Estimates for ideal, clean interfaces

Compound; Theory; Remark; Result
PdSi(011) (MnP type)/Be(0001) interface; ML-r2SCAN+rVV10; this method has passed no lab check, and failed one on pairs that react; reversible work per unit area to separate the interface into two free surfaces 2.24 J m-2
film of Nb₃Se₄(10-10) (P6₃/m) on LaCd(110) (Pm-3m); ML-r2SCAN+rVV10; -; work per unit area to separate the interface into two free surfaces 1.58 J m-2
film of PtSe₂(0001) (P-3m1) on Rb₂TeCl₆(111) (Fm-3m); ML-r2SCAN+rVV10; this method failed a lab check: work of separation; work per unit area to separate the interface into two free surfaces 0.28 J m-2
film of Cu₂ZnSnS₄(100) (I-4) on PbTiO₃(100) (Pm-3m); ML-r2SCAN+rVV10; -; work per unit area to separate the interface into two free surfaces 0.41 J m-2
Ta-terminated Ta₂N(10−11) (ε-Fe2N type)/Ir(111) interface; ML-r2SCAN+rVV10; this method has passed no lab check, and failed one on pairs that react; reversible work per unit area to separate the interface into two free surfaces 5.74 J m-2
Fm-3m DyH2(110) on P4/mbm Ta3B2(110); ML-r2SCAN+rVV10; -; work per unit area to separate the interface into two free surfaces 2.79 J m-2
film of LiZn(110) (Fd-3m) on LiTl(100) (Pm-3m); ML-r2SCAN+rVV10; -; work per unit area to separate the interface into two free surfaces 1.41 J m-2
film of K(110) (Im-3m) on ThIr₅(10-10) (P6/mmm); ML-r2SCAN+rVV10; -; work per unit area to separate the interface into two free surfaces 1.67 J m-2
film of SrHg(111) (Pm-3m) on Al(110) (Fm-3m); ML-r2SCAN+rVV10; -; work per unit area to separate the interface into two free surfaces 1.41 J m-2
film of TiW(100) (Fd-3m) [bcc (100)] on ZrCoBi(110) (F-43m); ML-r2SCAN+rVV10; this method failed a lab check: work of separation; work per unit area to separate the interface into two free surfaces 3 J m-2
B-terminated MgB₂(0001) (aluminium diboride type)/Al(111) interface; ML-r2SCAN+rVV10; this method has passed no lab check, and failed one on pairs that react; reversible work per unit area to separate the interface into two free surfaces 3.74 J m-2
film of Ta₂GaC(0001) (P6₃/mmc) on LaZn₅(10-10) (P6/mmm); ML-r2SCAN+rVV10; -; work per unit area to separate the interface into two free surfaces 3.66 J m-2
film of La₂O₃(01-11) (P-3m1) on Nd₂O₃(01-11) (P-3m1); ML-r2SCAN+rVV10; -; work per unit area to separate the interface into two free surfaces 2 J m-2
film of CoSi₂(110) (Fm-3m) on Ag₂ZnSnS₄(001) (I-42m); ML-r2SCAN+rVV10; this method failed a lab check: work of separation; work per unit area to separate the interface into two free surfaces 0.96 J m-2
film of Y₂Ti₂O₇(110) (Fd-3m) on SrF₂(110) (Fm-3m); ML-r2SCAN+rVV10; -; work per unit area to separate the interface into two free surfaces 0.77 J m-2
film of Na(110) (Im-3m) on Sr₃GeO(100) (Pnma); ML-r2SCAN+rVV10; this method failed a lab check: work of separation; work per unit area to separate the interface into two free surfaces 0.43 J m-2